Estimates, from a fitted model

ML-estimated Debye temperature [K]
CeAlIr is 210
Ti7Zr2Pt is 290
Mo₀.₇₉W₀.₂₁ is 430
BiTe₂ is 160
LuInO4 is 400
LaNi2P1.04Ge0.96 is 370
Nb0.71Zr0.29 is 210
SbPt₄ is 190
F₄Na₂Mn is 410
Ti₂BC₀.₇N₀.₃ is 860
Sn₃IrSi is 260
Ta₀.₂₉Mo₀.₇₁ is 390
Ba3Na2P3 is 230
Bi3.79S2.79Se0.21 is 160
Sr₂CuTe₀.₁₁W₀.₈₉O₆ [I4/m] is 360
NaVZnO₄ is 400
B4SiO3 is 770
LaZnIn is 260
Be₁₃Cu [Fm3̄c] is 1100
Mn₀.₂₃₂V₀.₃₄₈Fe₀.₃₈₆₇Ga₀.₃₃₃₃ is 430
TbBiIn [P63/mmc] is 160
K2BaS2 is 230
Y₃MnCu₅ is 250
YP₁₂Co₄ is 630
NbCuP2 is 420
Nb0.2Mo0.8B2 is 750
TiCuSe₂ is 240
VNiSb is 320
BaCrRuAs2 is 260
V6Si3Mo15As10 is 420
CeGe₃Mo is 260
W₃.₄₇O₀.₅₃ [P6₃/mmc] is 310